Surrogate-model predictions

cubic C(111) grown on InSe(0001) (P63/mmc) by surrogate r2SCAN+rVV10 -> W_sep 1.5 J/m^2
L12 ScRh3(111) grown on body-centered cubic Ta(111) by surrogate r2SCAN+rVV10 -> W_sep 4.9 J/m^2
Fd-3m Si(100) on P4/nmm SnO(001) by surrogate r2SCAN+rVV10 -> W_sep 1.5 J/m^2
P-62m Pd2Si(10-10) on R-3m NaRhO2(0001) by surrogate r2SCAN+rVV10 (remark: this method failed a lab check: work of separation) -> W_sep 1.1 J/m^2
tetragonal Hf3Ge2(100) grown on mullite-type Bi2Al4O9(010) by surrogate r2SCAN+rVV10 (remark: this method failed a lab check: work of separation) -> W_sep 2.2 J/m^2
trigonal TiTe2(0001) grown on tetragonal TiAl3(101) by surrogate r2SCAN+rVV10 -> W_sep 1.2 J/m^2
cubic AcH2(111) grown on body-centered cubic K(100) by surrogate r2SCAN+rVV10 -> W_sep 0.4 J/m^2
B2 TmTl(110) grown on tetragonal InGaSb2(001) [zincblende (100)] by surrogate r2SCAN+rVV10 (remark: this method failed a lab check: work of separation) -> W_sep 1.5 J/m^2
I4/mcm W2B(001) on C2/m CuAl(001) by surrogate r2SCAN+rVV10 -> W_sep 4.6 J/m^2
cubic NaBr(100) grown on cubic ZrOS(100) by surrogate r2SCAN+rVV10 -> W_sep 0.8 J/m^2
Fm-3m Rh(100) on Cmcm ZrGe2(001) by surrogate r2SCAN+rVV10 -> W_sep 4.3 J/m^2
cubic TiN(100) grown on hexagonal PtSn(10-10) by surrogate r2SCAN+rVV10 -> W_sep 1 J/m^2
hexagonal close-packed Lu(10-11) grown on monoclinic BaBiO3(111) by surrogate r2SCAN+rVV10 (remark: this method failed a lab check: work of separation) -> W_sep 5.4 J/m^2
cubic ThN(100) grown on orthorhombic CaH2(001) by surrogate r2SCAN+rVV10 (remark: this method failed a lab check: work of separation) -> W_sep 1.1 J/m^2
film of Nb(110) on SrF2(111) by surrogate r2SCAN+rVV10 (remark: this method failed a lab check: a work of adhesion's change between two substrates) -> W_sep 0.6 J/m^2
hcp Er(10-11) grown on orthorhombic Cr3C2(100) by surrogate r2SCAN+rVV10 -> W_sep 3.8 J/m^2
Fm-3m NaH(100) on C2/m In2Ge2O7(111) by surrogate r2SCAN+rVV10 -> W_sep 1.2 J/m^2
tetragonal WB(001) grown on cubic CoSi2(111) by surrogate r2SCAN+rVV10 -> W_sep 3.5 J/m^2
orthorhombic BaZnF4(010) grown on tetragonal CdSnP2(110) by surrogate r2SCAN+rVV10 -> W_sep 0.6 J/m^2
monoclinic HfTe3(001) grown on orthorhombic Sb2Se3(100) by surrogate r2SCAN+rVV10 (remark: this method failed a lab check: work of separation) -> W_sep 0.3 J/m^2
face-centered cubic Pb(100) grown on ζ-Fe2N-type W2C(101) by surrogate r2SCAN+rVV10 -> W_sep 2.4 J/m^2
rhombohedral Ni3Se2(01-12) grown on rhombohedral RbLuSe2(0001) by surrogate r2SCAN+rVV10 (remark: this method failed a lab check: work of separation) -> W_sep 0.4 J/m^2
orthorhombic IrGe(001) grown on cubic TaIr3(100) by surrogate r2SCAN+rVV10 -> W_sep 4.4 J/m^2
anti-ThCr2Si2-type Gd2BiO2(001) grown on cubic Ta3Al2C(110) by surrogate r2SCAN+rVV10 -> W_sep 2.4 J/m^2
tetragonal Pd4Se(110) grown on cubic ScAs(100) by surrogate r2SCAN+rVV10 -> W_sep 2.4 J/m^2
C11b TaNi2(001) grown on monoclinic TiO(20-1) by surrogate r2SCAN+rVV10 -> W_sep 3.1 J/m^2
P213 RhSi(100) on Fm-3m HoTe(100) by surrogate r2SCAN+rVV10 -> W_sep 1.8 J/m^2
chalcopyrite AgAlTe2(110) grown on rhombohedral Sb2Te2Se(0001) by surrogate r2SCAN+rVV10 -> W_sep 0.2 J/m^2
L12 ScRh3(111) grown on face-centered cubic Pd(100) by surrogate r2SCAN+rVV10 -> W_sep 3.9 J/m^2